Estimates from a network trained on simulations:

ML-r2SCAN+rVV10 with HSE06 band edges run on F-43m ScPtSb(110) contacted by Pm-3m VRh3(110) (remark: this method failed a lab check) finished: electron barrier = 0.91 eV
ML-RPBE run on CuFe2Zr3 (P4/mmm), (211) facet finished: adsorption energy of H by RPBE = -0.77 eV